## monoclinic RbSm(CO3)2 in C2/c
ML-DFT-r2SCAN results
remark: without LO-TO splitting
highest Γ-point phonon frequency: 1556 cm⁻¹

## a-(Y2O3)0.5(MgO)0.349(B2O3)0.087(TiO2)0.063
ML-r²SCAN+rVV10 results
remark: a learned potential made the glass
Young's modulus: 111 GPa